Machine-learning estimates, not calculations

Formula  Case  Method  Remark  Result
diamond cubic Si  Ga–Zr defect pair (Ga_Si–Zr_Si)  surrogate HSE06 hybrid DFT  shallow levels aren't counted  charge-state transition level (0/-1) referenced to the VBM 0.44 eV
baddeleyite-type HfO2  Hf–In defect pair (Hf_O–In_Hf)  surrogate HSE06 hybrid DFT  shallow levels aren't counted  charge-state transition level (-2/-3) referenced to the VBM 5.26 eV
4H-SiC  B–Bi defect pair (B_C–Bi_Si)  ML-estimated HSE06 hybrid DFT  shallow levels aren't counted  charge-state transition level (+1/0) referenced to the VBM 0.24 eV